These calculated values have been blurred a little, so none is exact

N on O's site next to interstitial H in α-Al2O3 in R-3c was studied in approximate hybrid DFT (HSE06), where its binding energy (positive if they attract) (N_O(-1) + H_i(-1) → N_O–H_i(-2)) equals -0.63 eV.
Mg on Hf's site next to Mg on Hf's site in monoclinic HfO2 in P21/c was studied in approximate hybrid DFT (HSE06) (remark: the host may rearrange around Mg_Hf–Mg_Hf(0); the host may rearrange around Mg_Hf–Mg_Hf(-1)), where its transition level above valence band (0/-1) equals 0.87 eV.
Within approximate hybrid DFT (HSE06), a substitutional Al impurity neighboring the vacancy (AlSi–VSi) in diamond cubic elemental silicon in Fd-3m, no. 227 is found to have a transition level below conduction band (0/-1) of 0.33 eV.
Within approximate hybrid DFT (HSE06), C on O's site next to In on Ga's site in β-Ga2O3 in C2/m (remark: the host may rearrange around C_O–In_Ga(+2); the host may rearrange around C_O(+2)) is found to have a binding energy (positive if they attract) (C_O(+2) + In_Ga(0) → C_O–In_Ga(+2)) of 0.23 eV.
Within approximate hybrid DFT (HSE06), C substituting for N neighboring Ca substituting for Ga (CN–CaGa) in hexagonal gallium mononitride is found to have a binding energy (positive if they attract) (C_N(0) + Ca_Ga(-1) → C_N–Ca_Ga(-1)) of 0.6 eV.
Li on Al's site next to Sc on Al's site in wurtzite AlN in P63mc was studied in approximate hybrid DFT (HSE06), where its binding energy (positive if they attract) (between neutral defects) equals -0.18 eV.
Within approximate hybrid DFT (HSE06), a C-on-Si antisite defect neighboring a C-on-Si antisite defect (CSi–CSi) in 4H-carborundum is found to have a binding energy (positive if they attract) (C_Si(0) + C_Si(0) + h⁺ → C_Si–C_Si(+1)) of 0.2 eV.
N substituting for O neighboring a vacant O site (NO–VO) in alpha-quartz germanium(IV) oxide was studied in approximate hybrid DFT (HSE06) (remark: N_O–v_O(+2) has rearranged away from the named sites; a lower state of N_O–v_O(+2) may be missing), where its binding energy (positive if they attract) (N_O(0) + v_O(+2) → N_O–v_O(+2)) equals 0.49 eV.
Hf substituting for Si neighboring Mg substituting for Si (HfSi–MgSi) in β-trisilicon tetranitride was studied in approximate hybrid DFT (HSE06) (remark: the host may rearrange around Hf_Si–Mg_Si(+1)), where its binding energy (positive if they attract) (Fermi level at the valence band's top) equals 0.56 eV.
Al substituting for Zr neighboring Si substituting for Hf (AlZr–SiHf) in monoclinic hafnium zirconate in Pc, no. 7 (ordered alloy structure) was studied in approximate hybrid DFT (HSE06) (remark: the host may rearrange around Al_Zr–Si_Hf(+1)), where its transition level above valence band (+1/0) equals 1.27 eV.
Cl on O's site next to interstitial F in monoclinic ZrO2 in P21/c was studied in approximate hybrid DFT (HSE06) (remark: the host may rearrange around F_i(0); F_i can rearrange into a lower defect), where its binding energy (positive if they attract) (between neutral defects) equals 4.47 eV.
Zr on Si's site next to interstitial O in alpha-quartz SiO2 in P3221 was studied in approximate hybrid DFT (HSE06), where its binding energy (positive if they attract) (Zr_Si(0) + O_i(+1) + h⁺ → Zr_Si–O_i(+2)) equals 1.98 eV.
F substituting for O neighboring interstitial H (F_{O}–H_{i}) in α-tin(II) oxide was studied in approximate hybrid DFT (HSE06), where its binding energy (positive if they attract) (Fermi level at mid-gap) equals -0.07 eV.